# Estimates from a network trained on simulations for known or invented materials

formula & space group & method & result \\
\hline
Pd4C & Pm-3m & ML-DFT-r2SCAN & reflectance at a wavelength of 650 nm 60.6 % \\
Zr$_{3}$TaCr$_{4}$ & R$\bar{3}$m, rhombohedral & ML-DFT-r2SCAN & density of states at the Fermi energy 0.86 per eV per atom \\